Within ML-r2SCAN, Nb2NiN4 (space group Fd-3m) is found to have an incompressibility of 237 GPa. RuFeCs4O6 (space group P2/c) was studied in ML-r2SCAN+U, where its incompressibility equals 40.3 GPa. Within ML-r2SCAN+rVV10, K5Au(CN)4 (space group R3m) is found to have an incompressibility of 23.4 GPa. Within ML-r2SCAN+rVV10, Zn4TeSe3 (space group R3m) is found to have an incompressibility of 63 GPa. Ra3Cr3Ge4As2Pd3 (space group I-4m2) was studied in ML-r2SCAN, where its incompressibility equals 60 GPa. Within ML-r2SCAN, RbUO11N3 (space group R-3c) is found to have an incompressibility of 12.5 GPa. Within ML-r2SCAN, ZrSc2Ge5Se (space group Pmmn) is found to have an incompressibility of 95 GPa. Within ML-r2SCAN, Sn3AlNb5 (space group P63/mcm) is found to have an incompressibility of 158 GPa. Within ML-r2SCAN+D4, Ti2PTe2 (space group R-3m) is found to have an incompressibility of 42.1 GPa. InNb4LuO9 (space group P1) was studied in ML-r2SCAN, where its incompressibility equals 95 GPa. Rb2AgBF6 (space group P1) was studied in ML-r2SCAN, where its incompressibility equals 24.9 GPa. Within ML-r2SCAN, Sr3V2O3S4 (space group P63) is found to have an incompressibility of 51.3 GPa. Hf5Sc2Cd5O18 (space group P21/m) was studied in ML-r2SCAN, where its incompressibility equals 170 GPa. YWO4 (space group P-1) was studied in ML-r2SCAN, where its incompressibility equals 158 GPa. Ir3La2Ge5 (space group P4mm) was studied in ML-r2SCAN, where its incompressibility equals 136 GPa. Zr3Sc6InSb2C12 (space group R-3m) was studied in ML-r2SCAN, where its incompressibility equals 153 GPa. Zr2RuCu (space group P4/mmm) was studied in ML-r2SCAN, where its incompressibility equals 153 GPa. LiSn3SbTe5 (space group P1) was studied in ML-r2SCAN, where its incompressibility equals 27.5 GPa. BeGeO3 (space group R-3c) was studied in ML-r2SCAN, where its incompressibility equals 252 GPa. C28H18Cd2F4O16S2 (space group P-1) was studied in ML-r2SCAN+rVV10, where its incompressibility equals 17.9 GPa. Within ML-r2SCAN+U, Bi16ZnNi7O48 (space group C2/m) is found to have an incompressibility of 151 GPa. Lu31CaLiO46 (space group P1) was studied in ML-r2SCAN, where its incompressibility equals 152 GPa. Bi7Tm2La7Te24 (space group P1) was studied in ML-r2SCAN, where its incompressibility equals 33.1 GPa. Within ML-r2SCAN+rVV10, NiSe2 (space group Cmce) is found to have an incompressibility of 57 GPa.